Estimates, from a fitted model

ML-estimated elastic constant C12 [GPa]:
K2Na2GeF8 = 23
Pr4NiP = 42
Cs2KScBr6 = 10
Fe0.31Mn0.69 = 71
SbF5 = 6.3
Hf0.15Fe0.85 = 100
AlTaFe2 = 120
BaO6 = 22